## Bi2VMg4K3Te2 (R-3)
ML-r2SCAN results
predicted band gap: 0.8 eV

## GaBiGe7O18 (P-1)
ML-r2SCAN results
predicted band gap: 1.1 eV